Estimates from a network trained on simulations for known or invented materials (not simulated directly)

| Crystal | Symmetry | Theory | Result |
|---|---|---|---|
| AgSe$_{2}$ | No. 164 | ML-rev-vdW-DF2 | DOS at E$_{F}$ 0.561 per eV per atom |
| Ca$_{3}$RuAl$_{3}$Sn$_{2}$ | No. 189 | ML-r²SCAN | T$_{vis}$ of a 10 nm film 26.8 % |
| Li$_{8}$Sc$_{2}$InCl$_{16}$ | No. 15 | ML-r²SCAN+rVV10 | n-type DOS effective mass 6.3 mₑ |
| AlCd2CoPt2 | Cmmm | ML-r²SCAN | ε″ (interband, 0.5 eV) 61 |